Approximate values from a learned model (not simulated directly).

ML-r²SCAN with HSE06's shift gives a-Si0.52B0.4K0.08Ox (remark: a learned potential made the glass; this method failed a lab check) an estimated E_Tauc of 7.7 eV.

ML-r²SCAN with HSE06's shift gives a-Zr0.73Hf0.18La0.09Ox (remark: a learned potential made the glass; this method failed a lab check) an estimated E_Tauc of 5.1 eV.

ML-r²SCAN with HSE06's shift gives amorphous Ge43S49Zn8 (remark: a learned potential made the glass; this method failed a lab check) an estimated E_Tauc of 1.1 eV.

ML-r²SCAN with HSE06's shift predicts that a-Ge0.57Si0.21Ti0.13Nb0.09Ox (remark: a learned potential made the glass; this method failed a lab check) has an estimated E_Tauc of 4.9 eV.

ML-r²SCAN with HSE06's shift gives a-Zn-Sr-Ba-O-N (cation ratio Zn:Sr:Ba = 62:24:14, N/(N+O) = 0.32) (remark: a learned potential made the glass; this method failed a lab check) an estimated E_Tauc of 2.3 eV.

ML-r²SCAN with HSE06's shift gives amorphous Sb18Te67Se15 (remark: a learned potential made the glass; this method failed a lab check) an estimated E_Tauc of 0.6 eV.

ML-r²SCAN with HSE06's shift gives a-Al-Si-O-N (cation ratio Al:Si = 56:44, N/(N+O) = 0.31) (remark: a learned potential made the glass; this method failed a lab check) an estimated E_Tauc of 5.3 eV.

ML-r²SCAN with HSE06's shift gives amorphous Sc80Si20 oxide (remark: a learned potential made the glass; this method failed a lab check) an estimated E_Tauc of 5.6 eV.